| formula | theory | remark | result |
|---|---|---|---|
| interface of β-Al0.25In0.25Ga1.5O3 with β-(Al0.25Ga0.75)2O3 (substrate: β-Al1.5Ga0.5O3(010)) | an ML model of a dielectric-dependent hybrid with spin–orbit coupling | this method failed a lab check | conduction band lineup (β-Al0.5Ga1.5O3 measured from β-Al0.25In0.25Ga1.5O3) 0.6 eV |
| PbSnO3/SrZrO3 on PbSnO3(001) | an ML model of a dielectric-dependent hybrid with spin–orbit coupling | this method failed a lab check | conduction band lineup (SrZrO3 measured from PbSnO3) 1.9 eV |
| interface of YScO3 with LaGa0.5Sc0.5O3 (substrate: LaGaO3(001)) | an ML model of a dielectric-dependent hybrid with spin–orbit coupling | this method failed a lab check | conduction band lineup (LaGa0.5Sc0.5O3 measured from YScO3) -0.2 eV |
| BaTiO3/NaSbO3 on PbZr0.5Hf0.5O3(001) | an ML model of a dielectric-dependent hybrid with spin–orbit coupling | this method failed a lab check | conduction band lineup (NaSbO3 measured from BaTiO3) -1.3 eV |